Surrogate-model predictions

When fcc Ag(111) on cubic Co2MnSi(111) is calculated with surrogate r2SCAN+rVV10, the work per unit area to separate the interface into two free surfaces is 2.66 J/m2.